Surrogate-model predictions

ML-estimated r2SCAN+rVV10 gives R-3m As(0001) on P63mc GaN(0001)A (remark: this method failed a lab check: work of separation) an ideal work of separation of 1.52 J m-2.
ML-estimated r2SCAN+rVV10 predicts that hexagonal Ho(10$\bar{1}$1) deposited on cubic TiN(100) has an ideal work of separation of 2.28 J m-2.
ML-estimated r2SCAN+rVV10 predicts that cubic HfB$_{12}$(110) deposited on hexagonal AlTi$_4$N$_3$(0001) has an ideal work of separation of 5.58 J m-2.
ML-estimated r2SCAN+rVV10 predicts that hexagonal BaAg$_5$(10$\bar{1}$0) deposited on hexagonal Tl(0001) has an ideal work of separation of 1.19 J m-2.
ML-estimated r2SCAN+rVV10 gives rhombohedral MoB$_2$(10$\bar{1}$4) deposited on rhombohedral Ti$_5$Al$_2$C$_3$(0001) an ideal work of separation of 4.79 J m-2.
ML-estimated r2SCAN+rVV10 gives tetragonal Sr$_4$As$_2$O(001) deposited on tetragonal Ba$_2$ZrO$_4$(001) an ideal work of separation of 0.66 J m-2.
ML-estimated r2SCAN+rVV10 predicts that cubic Cu(100) deposited on tetragonal Nd$_2$O$_2$Te(103) (remark: this method failed a lab check: work of separation) has an ideal work of separation of 1.27 J m-2.
ML-estimated r2SCAN+rVV10 gives hexagonal Ti$_3$SiC$_2$(0001) deposited on orthorhombic Ag$_2$SeO$_4$(001) (remark: this method failed a lab check: work of separation) an ideal work of separation of 6.01 J m-2.
ML-estimated r2SCAN+rVV10 predicts that P4/nmm PaAs2(001) on Fdd2 Y3Ge5(011) has an ideal work of separation of 1.29 J m-2.
ML-estimated r2SCAN+rVV10 gives P6322 Ni3N(10-11) on P-6m2 NbN(10-11) an ideal work of separation of 4.29 J m-2.
ML-estimated r2SCAN+rVV10 predicts that TiO$_2$(100) (P4$_2$/mnm) deposited on triclinic Mg$_2$V$_2$O$_7$(001) has an ideal work of separation of 0.75 J m-2.
ML-estimated r2SCAN+rVV10 predicts that tetragonal Nb$_5$Se$_4$(110) deposited on rhombohedral Ba$_2$NF(10$\bar{1}$4) (remark: this method failed a lab check: work of separation) has an ideal work of separation of 1.11 J m-2.
ML-estimated r2SCAN+rVV10 gives cubic TiTc(111) deposited on orthorhombic DyCl$_3$(010) (remark: this method failed a lab check: work of separation) an ideal work of separation of 1.17 J m-2.
ML-estimated r2SCAN+rVV10 predicts that tetragonal Ti$_5$Se$_4$(110) deposited on cubic V$_3$Ge(110) has an ideal work of separation of 2.67 J m-2.
ML-estimated r2SCAN+rVV10 gives Pm-3m ScPd3(111) on R-3c Ti2O3(01-12) an ideal work of separation of 2.32 J m-2.
ML-estimated r2SCAN+rVV10 gives P42/mnm RuO2(110) on Fm-3m Pt(110) an ideal work of separation of 1.99 J m-2.
ML-estimated r2SCAN+rVV10 gives Fd-3m LaPt2(111) on C2/c Pd5B2(100) an ideal work of separation of 3.52 J m-2.
ML-estimated r2SCAN+rVV10 predicts that Pnma Pt2Ge3(100) on P42/mmc PtS(100) (remark: this method failed a lab check: work of separation) has an ideal work of separation of 2.67 J m-2.
ML-estimated r2SCAN+rVV10 predicts that cubic CoSi(111) deposited on hexagonal Nb$_2$AlC(0001) has an ideal work of separation of 5.15 J m-2.
ML-estimated r2SCAN+rVV10 gives tetragonal CoPt(100) deposited on hexagonal Hf$_5$Ge$_3$(10$\bar{1}$0) an ideal work of separation of 4.74 J m-2.
ML-estimated r2SCAN+rVV10 predicts that TiSi$_2$(010) (Cmcm) deposited on cubic KI(110) (remark: this method failed a lab check: work of separation) has an ideal work of separation of 0.37 J m-2.
ML-estimated r2SCAN+rVV10 gives cubic ZrW$_2$(100) deposited on cubic MgIn$_2$S$_4$(100) (remark: this method failed a lab check: work of separation) an ideal work of separation of 3.54 J m-2.
ML-estimated r2SCAN+rVV10 gives hexagonal Hf$_5$Al$_3$N(10$\bar{1}$0) deposited on rhombohedral NaHoS$_2$(10$\bar{1}$4) (remark: this method failed a lab check: work of separation) an ideal work of separation of 1.23 J m-2.
ML-estimated r2SCAN+rVV10 predicts that cubic Al(111) deposited on rhombohedral AlF$_3$(10$\bar{1}$1) (remark: this method failed a lab check: work of separation) has an ideal work of separation of 0.58 J m-2.